Properties predicted by machine learning (not first-principles results).

| Formula | Symmetry | Case | Functional | Remark | Result |
|---|---|---|---|---|---|
| Mg3Al14O24 | Cm, no. 8 | Br on the O site | ML-HSE06 | further charges may be stable | ε(0/-) − E_v 6.14 eV |
| khibinskite (K2ZrSi2O7) | - | (001) facet | ML-r2SCAN | - | IP 5.79 eV |
| SrNd2Co3O9 | P4_2/mcm, no. 132 | - | ML-r2SCAN+U | - | E_f -2.32 eV atom⁻¹ |
| Li2SiGeF10 | C2/c, no. 15 | - | ML-r2SCAN | - | isotropic average of the lattice thermal conductivity tensor at room temperature without isotopic disorder (phonon Boltzmann equation, r2SCAN meta-GGA) 2.00 W/(m·K) |
| Im-3m Mo(111) on Pbcn BiVO4(010) | - | - | ML-r2SCAN+rVV10 | this method failed a lab check | work of interfacial separation 1.91 J/m^2 |
| K2Al2BiAsO7 | P-3m1, no. 164 | (11-20) facet, from the bulk band edges | ML-HSE06 | - | IP 6.28 eV |
| amorphous Ge7Zr93 | - | - | ML-r2SCAN+rVV10 | a learned potential made the glass | Young's modulus 72 GPa |
| amorphous As30Ge24S46 | - | - | ML-r2SCAN+D3 | a learned potential made the glass | estimated band gap excluding tail states 1.78 eV |
| a-Si0.9Ga0.1O1.67N0.19 in contact with GaN | - | - | ML-r2SCAN with hybrid band edges | a learned potential made the glass; this method failed a lab check | conduction-band offset (Si0.9Ga0.1O1.67N0.19 minus GaN) 3.42 eV |
| Mg3WP4 | C2/c, no. 15 | - | ML-r2SCAN+rVV10 | - | modulus of rigidity 42.9 GPa |
| Hg2ZnO3 | Cc, no. 9 | (101) facet | an ML model of the study of adsorption in HSE06 (starting from r2SCAN+rVV10's structures) | - | CO adsorption energy (HSE06) -0.54 eV |
| CuZn(110) on CoO-ended PtCoO2(01−11) (delafossite structure) | - | - | ML-r2SCAN+rVV10 | this method failed a lab check | work of separation (WoS) 2.31 J/m^2 |
| Mg5RhIr4 | P4/mmm | - | ML-r2SCAN | - | Drude plasma frequency 6.99 eV |
| B16Sb15Te | I-43m, no. 217 | - | ML-r2SCAN, quasi-harmonic to first order | - | r2SCAN-calculated average linear thermal expansivity at room temperature 4.9 ×10⁻⁶ K⁻¹ |
| Na3BaHg2F9 | P-3m1, no. 164 | - | ML-r2SCAN | - | electron effective mass 0.61 m_e |
| NiPtF6 | R-3, no. 148 | - | ML-r2SCAN+U | - | effective mass of a hole (m*_h) 5.9 m_e |
| Na2CdGeSe2S2 | Fmm2, no. 42 | Mg on the Na site | ML-HSE06 | further charges may be stable | ε(+/0) − E_v 2.35 eV |
| MgCd2HgS4 | I-4, no. 82 | - | ML-HSE06, on the structure from r2SCAN | - | optical dielectric constant ε_∞ calculated with HSE06 5.17 |
| Cs2Sc2Ti3O10 | C2/c, no. 15 | - | ML-r2SCAN+U | - | estimated band gap E_g 3.20 eV |
| a-Nb0.55Ti0.31Na0.14O2.06 | - | - | ML-r2SCAN with HSE06's shift | a learned potential made the glass; this method failed a lab check | estimated optical gap E_opt from Tauc extrapolation 4.14 eV |
| SrScAl3O7 | P-1, no. 2 | carriers: electrons | ML-HSE06 with spin-orbit coupling where it matters, over all directions | - | electron effective mass 0.48 m_e |
| P63/mmc Sc2O2S(0001) on P63/mmc YCuO2(11-20) | - | - | ML-r2SCAN+rVV10 with HSE06 band edges | - | valence-band offset (Sc2O2S minus YCuO2) 0.00 eV |
| Cd0.5625Mg0.4375Te/CdTe on CdTe(001) | - | - | ML-HSE06+SOC | this method failed a lab check | conduction-band offset (CdTe minus Cd0.5625Mg0.4375Te) -0.41 eV |
| Ag2BeSnSe4 | I-4 | Ag vacancy, in the growth that favours it most | ML-r2SCAN with HSE06 band edges | further charges may be stable | formation energy ΔE_f with the Fermi level at the center of the bandgap 0.24 eV |
| α-Ta | - | isolated Ru impurity | ML-r2SCAN | - | E_sol relative to the pure solute element -1.34 eV |
| TaMg3 | I4/mmm, no. 139 | neutral Ta vacancy, in the tantalum-rich limit | ML-r2SCAN | - | defect formation enthalpy ΔH_f 1.76 eV |
| BaMg3TiN4 | Cm, no. 8 | K on the Ba site | ML-HSE06 | further charges may be stable | ε(0/-) − E_v 0.42 eV |
| K2MgThTe4 | P2/m, no. 10 | neutral Te vacancy, in the tellurium-rich limit | ML-HSE06+D3 | - | defect formation enthalpy ΔH_f 3.74 eV |
| NaPtF5 | C2/c | (11-1) surface, from the bulk band edges | ML-HSE06 | - | IP 9.04 eV |
| TbNb2Al4 | I4/mmm, no. 139 | - | ML-r2SCAN | - | Drude plasma frequency 3.63 eV |
| Ra3Mn2V4O14F2 | C2/m, no. 12 | - | ML-r2SCAN+U and HSE06 | - | static relative permittivity 11.1 |
| NaBr(110)/Y2SiO5(10-1) heterostructure | - | - | ML-r2SCAN+rVV10 with HSE06 band edges | - | valence-band offset (NaBr minus Y2SiO5) 0.63 eV |